stack of two TaOsS<sub>4</sub> monolayers; ML-r2SCAN+rVV10 (remark: this method failed a lab check); work of separation 0.362 J/m²
In<sub>0.125</sub>Ga<sub>0.875</sub>As<sub>0.5</sub>P<sub>0.5</sub>/InGaP (56.25% In) heterojunction grown on GaAs(001); ML-HSE06 + SOC (remark: this method failed a lab check); hole barrier from the first layer into the second 0.26 eV
Pd<sub>2</sub>Ni<sub>2</sub>Zr<sub>2</sub>HfSb<sub>4</sub> (space group #6), (001)-oriented surface; ML-r2SCAN meta-GGA; work function 4.24 eV
Co<sub>2</sub>FeGe<sub>2</sub> (space group #51), (001)-oriented surface; an ML model of the study of adsorption in HSE06 (starting from r2SCAN's structures); adsorption energy of H2O by HSE06 -0.50 eV